Estimates for ideal, clean interfaces

{"formula": "L12 CuAu3(110) on a spinel Co3O4(110) substrate", "xc": "ML-predicted r²SCAN+rVV10", "remark": "this method failed a lab check: work of separation", "work of separation [J/m²]": 2.1}